| crystal | symmetry | case | functional | formation energy [eV] |
|---|---|---|---|---|
| monoclinic Hf₃Sn₂CN | P2₁/m | neutral missing tin atom, Sn-rich | ML-r²SCAN | 0.95 |